Surrogate-model predictions

compound; symmetry; case; theory; migration barrier [eV]
ordered zinc-blende In0.5Ga0.5As; -; migration of the Pt interstitial, q=+2; ML-estimated r2SCAN meta-GGA; 0.78
C; Fd-3m; Ag migration by the interstitial mechanism, diamond-cubic, charge +2; ML-estimated r2SCAN meta-GGA; 2.15
tetragonal ZrO2; -; migration of the In interstitial, q=+3; ML-estimated r2SCAN meta-GGA; 2.14
TiO2; P42/mnm; Mo migration by the interstitial mechanism, rutile, charge +3; ML-HSE06 hybrid DFT; 1.78
4H-SiC; -; migration of the Re interstitial, q=+2; surrogate HSE06 hybrid DFT; 2.73
GaP; -; migration of the Mn interstitial, q=+3; estimated r2SCAN meta-GGA; 1.15
monoclinic HfO2; -; migration of the Ru interstitial, q=0; ML-estimated r2SCAN meta-GGA; 2.64
SnO; P4/nmm; Co migration by the interstitial mechanism, tetragonal, charge 0; ML-HSE06 hybrid DFT; 0.46
GaSb; -; migration of the Zr interstitial, q=+1; surrogate HSE06 hybrid DFT; 1.79
ZnO; -; migration of the B interstitial, q=-1; estimated r2SCAN meta-GGA; 1.29
GaAs; -; migration of the Hf interstitial, q=+1; ML-predicted HSE06 hybrid DFT; 2.09
ZnTe; -; migration of the P interstitial, q=-1; estimated r2SCAN meta-GGA; 0.7
zircon-type HfSiO4; -; migration of the Al interstitial, q=-1; estimated HSE06 hybrid DFT; 0.91
Ge; Fd-3m; Sb migration by the interstitial mechanism, diamond-cubic, charge +3; ML-estimated HSE06 hybrid DFT; 1.4
bixbyite Sc2O3; -; migration of the Br interstitial, q=-1; estimated r2SCAN meta-GGA; 1.68
In2O3; Ia-3; H migration by the interstitial mechanism, bixbyite, charge +1; ML-predicted r2SCAN meta-GGA; 0.93